{"formula": "Ag3Al3Sc4Ca3Ba6O21 (010)", "sg": "#31", "xc": "ML-r2SCAN meta-GGA", "ionization potential [eV]": 4.22}
{"formula": "AlAs3O6F6 (11-20)", "sg": "#167", "xc": "ML-r2SCAN+rVV10", "ionization potential [eV]": 9.43}
{"formula": "ReCrLi4O6 (111)", "sg": "#5", "xc": "ML-r2SCAN meta-GGA", "ionization potential [eV]": 2.99}
{"formula": "Ba4Mg2Nb2O11", "sg": "P2/c", "case": "(11-1) surface", "xc": "ML-r2SCAN meta-GGA", "ionization potential [eV]": 4.43}
{"formula": "CAl2O4 (100)", "sg": "#227", "xc": "ML-r2SCAN+rVV10", "ionization potential [eV]": 6.05}
{"formula": "CdRb2O2 (112)", "sg": "#139", "xc": "ML-r2SCAN meta-GGA", "ionization potential [eV]": 3.14}
{"formula": "TlZn12Se9BrCl6", "sg": "P4212", "case": "(100) surface", "xc": "ML-r2SCAN meta-GGA", "ionization potential [eV]": 6.21}
{"formula": "Ti3Sc2O7Se2 (001)", "sg": "#11", "xc": "ML-r2SCAN meta-GGA", "ionization potential [eV]": 6.54}